Neural-network predictions for materials that may not exist.

We ran ML-r2SCAN+rVV10 on an InTeSi(11-2) slab (P21/c) and found that its E_vac − E_VBM is 5.1 eV.